Surrogate-model predictions

ML-estimated r2SCAN+rVV10 predicts that NiSi2(111) (fluorite structure) with a Pd(001) overlayer (remark: this method has passed no lab check, and failed one on pairs that react) has a work of separation of 4.2 J m-2.
ML-estimated r2SCAN+rVV10 predicts that La(0001) [P6_3/mmc] on RbHoSe2(0001) [R-3m] (remark: this method failed a lab check: work of separation) has a work of separation of 0.7 J m-2.
ML-estimated r2SCAN+rVV10 predicts that Pm-3m YPd3(100) on Pnma MgB4(101) (remark: this method failed a lab check: work of separation) has a work of separation of 2.9 J m-2.
ML-estimated r2SCAN+rVV10 predicts that CdS(11-20) [P6_3mc] on Ca2V2O7(100) [P-1] has a work of separation of 0.7 J m-2.
ML-estimated r2SCAN+rVV10 predicts that PrOI(001) [P4/nmm] on SiSe2(010) [Ibam] has a work of separation of 0.2 J m-2.
ML-estimated r2SCAN+rVV10 predicts that HfRu(100) [Pm-3m] on BaF2(111) [Fm-3m] (remark: this method failed a lab check: work of separation) has a work of separation of 0.9 J m-2.
ML-estimated r2SCAN+rVV10 gives Cmcm TiSi2(001) on Pnma NiGe(001) a work of separation of 2.2 J m-2.
ML-estimated r2SCAN+rVV10 gives Pb(110) [Fm-3m] on HfO2(100) [P4_2/nmc] (remark: this method failed a lab check: work of separation) a work of separation of 0.7 J m-2.